Surrogate-model predictions

estimated r2SCAN+rVV10 gives a Pmmn TaNi3(001)/Pm-3n Mo3Ga(110) junction a work of separation W_sep of 4.48 J m⁻².
estimated r2SCAN+rVV10 gives CuZn(110) on a NaTaO3(120) (orthorhombic perovskite structure) substrate (remark: this method failed a lab check: a work of adhesion's change between two substrates) a work of separation W_sep of 0.55 J m⁻².
estimated r2SCAN+rVV10 predicts that a P-3m1 HfS2(0001)/Fm-3m PbTe(100) junction has a work of separation W_sep of 0.33 J m⁻².
estimated r2SCAN+rVV10 gives C2/m Ni3Sn4(20-1) on P-3m1 MgCl2(0001) (remark: this method failed a lab check: work of separation) a work of separation W_sep of 0.24 J m⁻².
estimated r2SCAN+rVV10 gives a P6/mmm SrPd5(10-10)/Cmcm Nb2B3(010) junction a work of separation W_sep of 4.47 J m⁻².
estimated r2SCAN+rVV10 gives a F-43m InP(111)A/Fm-3m Mg2Sn(111) junction a work of separation W_sep of 1.09 J m⁻².
estimated r2SCAN+rVV10 predicts that a Pm-3m TbMg(100)/Pm-3m BaSnO3(100) junction (remark: this method failed a lab check: work of separation) has a work of separation W_sep of 3.78 J m⁻².
estimated r2SCAN+rVV10 predicts that a Pbcn W2C(010)/Cmc21 Ge2ON2(010) junction (remark: this method failed a lab check: work of separation) has a work of separation W_sep of 3.63 J m⁻².
estimated r2SCAN+rVV10 predicts that a Pm-3n V3Ge(100)/Fm-3m TiN(100) junction has a work of separation W_sep of 2.71 J m⁻².
estimated r2SCAN+rVV10 predicts that a P3121 BiPO4(10-10)/Fm-3m RbBr(110) junction has a work of separation W_sep of 0.42 J m⁻².
estimated r2SCAN+rVV10 predicts that a R-3c Ga2O3(01-12)/Pnma Sr2Si(001) junction has a work of separation W_sep of 1.8 J m⁻².
estimated r2SCAN+rVV10 gives F-43m CdS(110) on P4/nmm NdOCl(001) a work of separation W_sep of 0.4 J m⁻².
estimated r2SCAN+rVV10 gives P63/mmc PtSb(10-10) on Fm-3m Cu(111) a work of separation W_sep of 1.75 J m⁻².
estimated r2SCAN+rVV10 gives a Cmcm BaPd(010)/I-43d Bi4Si3O12(100) junction (remark: this method failed a lab check: work of separation) a work of separation W_sep of 1.57 J m⁻².
estimated r2SCAN+rVV10 gives a Pm-3m LaB6(111)/P63/mmc Be(0001) junction a work of separation W_sep of 2.25 J m⁻².
estimated r2SCAN+rVV10 gives I4/mmm La2BiO2(101) on P6/mmm NdGa2(0001) a work of separation W_sep of 1.93 J m⁻².
estimated r2SCAN+rVV10 predicts that Fm-3m GeTe(110) on I4/mmm PbF4(001) has a work of separation W_sep of 1.4 J m⁻².
estimated r2SCAN+rVV10 predicts that a Fm-3m Al(111)/Fd-3m TiW(110) [bcc (110)] junction has a work of separation W_sep of 3.86 J m⁻².
estimated r2SCAN+rVV10 predicts that a Pm-3m Ti3InN(100)/Fm-3m Ag(111) junction has a work of separation W_sep of 2.19 J m⁻².
estimated r2SCAN+rVV10 predicts that Pb(111) on a MoSi-terminated Mo3Si(001) (A15 structure) substrate (remark: this method has passed no lab check, and failed one on pairs that react) has a work of separation W_sep of 1.8 J m⁻².
estimated r2SCAN+rVV10 gives a P4/mmm BaNb4O6(001)/Pm-3m TaIr3(110) junction a work of separation W_sep of 2.03 J m⁻².
estimated r2SCAN+rVV10 predicts that Pm-3m LaMg(110) on Fm-3m YP(100) has a work of separation W_sep of 1.36 J m⁻².
estimated r2SCAN+rVV10 predicts that a P63mc CdSe(10-10)/Pnma SrCaGe(001) junction has a work of separation W_sep of 1.14 J m⁻².
estimated r2SCAN+rVV10 gives a Fm-3m HfN(100)/I41md NbP(101) junction a work of separation W_sep of 2.81 J m⁻².